These calculated values have been blurred a little, so none is exact

Q: What does approximate DFT-HSE06 give for Nb_Hf–Ba_Hf in baddeleyite-type hafnium dioxide?
A: The binding energy of the complex ((Ba_Hf-Nb_Hf)²⁻ from Ba_Hf²⁻ + Nb_Hf⁰, energy released on pairing) is 0 eV.